Crystal, Space group, System, Theory, Remark, Ionization energy [eV]
CaZnFe(BiO4)2(O2), "P21, monoclinic", "(1 0 2) surface, from the bulk band edges", ML-HSE06, -, 7.4
potassium digermanate (K2Ge2O5), "P21/c, monoclinic", "(1 0 -1) surface, from the bulk band edges", ML-r2SCAN, -, 5.7
lanthanum magnesium titanate (La2MgTiO6), "R-3, rhombohedral", "(10-10) surface, from the bulk band edges", ML-r2SCAN, -, 4.7
Na2PtTeO6, P-31c, "(10-10) surface, from the bulk band edges", ML-r2SCAN, -, 5.5
MnS2, Pa-3, "(110) surface, from the bulk band edges", ML-HSE06, -, 6.0
RbBaNbS4(1 0 1) surface, "Pnma, orthorhombic", from the bulk band edges, ML-HSE06, -, 5.8
Sr2AsBr, R-3m, "(0001) surface, from the bulk band edges", ML-HSE06, -, 4.8
CsMoS2(2 1 0) surface, "P-43m, cubic", from the bulk band edges, ML-HSE06, -, 3.7
ErMoO4F(1 0 -1) surface, "P21/c, monoclinic", from the bulk band edges, ML-r2SCAN, 4f levels left out, 8.5
HPaO3, P212121, "(001) surface, from the bulk band edges", ML-r²SCAN+rVV10, -, 7.1
Tl2SrAs2O7(0001) surface, "R-3m, rhombohedral", from the bulk band edges, ML-r2SCAN, -, 5.7
SrZrSiO5(0 1 1) surface, "C2/c, monoclinic", from the bulk band edges, ML-HSE06, -, 7.4
Ba2NbWN5(0 1 0) surface, "Cmc21, orthorhombic", from the bulk band edges, ML-r2SCAN, -, 5.3
SrLaAgTeSe2(1 3 0) surface, "Cmcm, orthorhombic", from the bulk band edges, ML-r²SCAN+rVV10, -, 4.5
CsBrF(1 1 6) surface, "I4/mmm, tetragonal", from the bulk band edges, ML-HSE06, -, 6.5
K3CuSi4(0 0 1) surface, "Pnma, orthorhombic", from the bulk band edges, ML-HSE06, -, 2.6
Mg4Zn12TeS15(3 0 -1) surface, "P21/m, monoclinic", from the bulk band edges, ML-HSE06, -, 6.4
TiGa2Cu2Sn3O9(0 1 1) surface, "P-1, triclinic", from the bulk band edges, ML-HSE06, -, 5.4
Cs4VSe4(1 0 0) surface, "P42/nmc, tetragonal", from the bulk band edges, ML-r²SCAN+rVV10, -, 2.6
GdSc3S6(3 0 -1) surface, "P21/m, monoclinic", from the bulk band edges, ML-HSE06, -, 6.6
Bi2Si2O7(0 0 1) surface, "P-1, triclinic", from the bulk band edges, ML-HSE06, -, 6.6
InSiAs3(0 0 1) surface, "Pnma, orthorhombic", from the bulk band edges, ML-r2SCAN, -, 4.7
MgCdS2, Pmc21, "(010) surface, from the bulk band edges", ML-r²SCAN+rVV10, -, 6.7
Mg11Cu2Sb8(1 1 -1) surface, "P-1, triclinic", from the bulk band edges, ML-r2SCAN, -, 4.1
CuMnF6(0 3 1) surface, "P-1, triclinic", from the bulk band edges, ML-HSE06, -, 10.1
AgMg2AlS4, I-42m, "(100) surface, from the bulk band edges", ML-HSE06, -, 7.7
InAsSe3(10-11) surface, "P-31m, trigonal", from the bulk band edges, ML-r²SCAN+rVV10, -, 5.5
BaMnSbF(1 1 0) surface, "P4/nmm, tetragonal", from the bulk band edges, ML-r2SCAN, -, 3.6
germanium monotelluride (GeTe), "Pnma, orthorhombic", "(0 1 1) surface, from the bulk band edges", ML-HSE06, -, 4.6
ZrInGa2SCl7, R3, "(11-20) surface, from the bulk band edges", ML-HSE06, -, 6.7
HgCd4Se5(11-20) surface, "R3m, rhombohedral", from the bulk band edges, ML-r²SCAN+rVV10, -, 5.8
LiPrSiO4(0 0 1) surface, "P21/c, monoclinic", from the bulk band edges, ML-r2SCAN, 4f levels left out, 6.9